Machine-learning estimates, not calculations

Im-3m K(110) on F-43m InP(100) by ML-estimated r2SCAN+rVV10 (remark: this method failed a lab check: work of separation) => work of interfacial separation 1.2 J m-2
Pnma Ni2Si(101) on Cmc21 BaMgF4(010) by ML-estimated r2SCAN+rVV10 (remark: this method failed a lab check: work of separation) => work of interfacial separation 0.5 J m-2
Fm-3m Au (110) on Pnnm RuP<sub>2</sub> (010) by ML-estimated r2SCAN+rVV10 (remark: this method failed a lab check: work of separation) => work of interfacial separation 2.2 J m-2
Fd-3m LaNi<sub>2</sub> (111) on Fd-3m C (111) by ML-estimated r2SCAN+rVV10 (remark: this method failed a lab check: work of separation) => work of interfacial separation 4.1 J m-2
Pm-3m MgPd (100) on R-3m B<sub>6</sub>As (10-11) by ML-estimated r2SCAN+rVV10 (remark: this method failed a lab check: work of separation) => work of interfacial separation 2.9 J m-2
Imm2 Cu<sub>2</sub>SnTe<sub>3</sub> (010) on Fm-3m VN (100) by ML-estimated r2SCAN+rVV10 => work of interfacial separation 0.6 J m-2
Pnma ScAlO<sub>3</sub> (100) on P3<sub>1</sub>21 AlAsO<sub>4</sub> (01-12) by ML-estimated r2SCAN+rVV10 => work of interfacial separation 1.8 J m-2
I4/mmm HfH<sub>2</sub> (101) on R-3m RbLuSe<sub>2</sub> (0001) by ML-estimated r2SCAN+rVV10 (remark: this method failed a lab check: work of separation) => work of interfacial separation 0.2 J m-2
Im-3m W (110) on I4/mcm Ni<sub>2</sub>B (110) by ML-estimated r2SCAN+rVV10 => work of interfacial separation 5.2 J m-2
Fm-3m Ir (110) on Pm-3m VIr<sub>3</sub> (111) by ML-estimated r2SCAN+rVV10 => work of interfacial separation 5.3 J m-2
P6<sub>3</sub>/mmc C (0001) on P4/mmm PdHg (110) by ML-estimated r2SCAN+rVV10 => work of interfacial separation 0.4 J m-2
Fm-3m ScSb (100) on P6<sub>3</sub>/mmc C (0001) by ML-estimated r2SCAN+rVV10 => work of interfacial separation 0.3 J m-2
P3<sub>1</sub>21 AlPO<sub>4</sub> (0001) on I4/mmm Sr<sub>4</sub>P<sub>2</sub>O (101) by ML-estimated r2SCAN+rVV10 => work of interfacial separation 2.2 J m-2
Im-3m K (100) on R32 Ni<sub>3</sub>Se<sub>2</sub> (10-11) by ML-estimated r2SCAN+rVV10 => work of interfacial separation 1.1 J m-2
Pm-3m SrMg (111) on Fm-3m Cu (100) by ML-estimated r2SCAN+rVV10 => work of interfacial separation 2 J m-2
I4/m Nb<sub>4</sub>N<sub>5</sub> (001) on Fm-3m CaSe (100) by ML-estimated r2SCAN+rVV10 (remark: this method failed a lab check: work of separation) => work of interfacial separation 0.8 J m-2